Estimates from a network trained on simulations.

Formula	Theory	Energy per unit area to separate the interface into unrelaxed slabs [J/m²]
SnO monolayer contacted by PtTe2	ML-r2SCAN+rVV10	0.22
monolayer InSe on HfN(100)	ML-r2SCAN+rVV10	2.21
GaS monolayer contacted by Ta2Se	ML-r2SCAN+rVV10	0.28
MoSSe monolayer (S side down) contacted by Ti2CCl2	ML-r2SCAN+rVV10	0.30
Bi2Te3 monolayer contacted by ZrTe2	ML-r2SCAN+rVV10	0.25
arsenene monolayer contacted by Hf(10-10)	ML-r2SCAN+rVV10	5.26
SnS2 monolayer contacted by Fe(110)	ML-r2SCAN+rVV10	5.84
BiOCl monolayer contacted by AuIn2(111)	ML-r2SCAN+rVV10	0.27
BiOCl monolayer contacted by Hf(10-10)	ML-r2SCAN+rVV10	3.15
MoSSe monolayer (Se side down) contacted by Ru(0001)	ML-r2SCAN+rVV10	1.45
monolayer MoS2 on VN(100)	ML-r2SCAN+rVV10	0.68
PtSe2 monolayer contacted by NiSi2(111)	ML-r2SCAN+rVV10	0.72
InSe monolayer contacted by TaC(100)	ML-r2SCAN+rVV10	0.57
monolayer SnS on Cu(110)	ML-r2SCAN+rVV10	1.42
monolayer InSe on Bi(0001)	ML-r2SCAN+rVV10	0.25
antimonene monolayer contacted by TiSe2	ML-r2SCAN+rVV10	0.26